Within ML-r2SCAN+rVV10, the Pd (111)/1L α-In2Se3 (octahedral In down) contact is found to have an unrelaxed work of separation W_sep of 1.64 J m-2. the Al (100)/1L SnS2 contact was studied in ML-r2SCAN+rVV10, where its unrelaxed work of separation W_sep equals 7.55 J m-2. Within ML-r2SCAN+rVV10, monolayer ZrS2 on TiS2 is found to have an unrelaxed work of separation W_sep of 0.25 J m-2. monolayer PdSe2 on MoSi2(110) was studied in ML-r2SCAN+rVV10, where its unrelaxed work of separation W_sep equals 2.11 J m-2. Within ML-r2SCAN+rVV10, the NiSi2 (110)/1L GaSe contact is found to have an unrelaxed work of separation W_sep of 0.33 J m-2. Within ML-r2SCAN+rVV10, the Mo (100)/1L WS2 contact is found to have an unrelaxed work of separation W_sep of 1.90 J m-2. monolayer WS2 on Os(10-10) was studied in ML-r2SCAN+rVV10, where its unrelaxed work of separation W_sep equals 1.58 J m-2. Within ML-r2SCAN+rVV10, the 1T-TaSe2/1L Sb2Te3 contact is found to have an unrelaxed work of separation W_sep of 0.29 J m-2. the WSi2 (110)/1L GeS contact was studied in ML-r2SCAN+rVV10, where its unrelaxed work of separation W_sep equals 1.59 J m-2. Within ML-r2SCAN+rVV10, monolayer MoTe2 on Sb(01-12) is found to have an unrelaxed work of separation W_sep of 0.37 J m-2. the Al (110)/1L WSSe (Se side down) contact was studied in ML-r2SCAN+rVV10, where its unrelaxed work of separation W_sep equals 0.48 J m-2. Within ML-r2SCAN+rVV10, the Au (110)/1L SnO contact is found to have an unrelaxed work of separation W_sep of 1.25 J m-2. Within ML-r2SCAN+rVV10, monolayer PdSe2 on HfN(100) is found to have an unrelaxed work of separation W_sep of 3.71 J m-2. Within ML-r2SCAN+rVV10, the ZrC (100)/1L TiS3 contact is found to have an unrelaxed work of separation W_sep of 0.69 J m-2. Within ML-r2SCAN+rVV10, the Ta (111)/1L SnO contact is found to have an unrelaxed work of separation W_sep of 2.27 J m-2. Within ML-r2SCAN+rVV10, the In (101)/1L MoSSe (Se side down) contact is found to have an unrelaxed work of separation W_sep of 0.44 J m-2.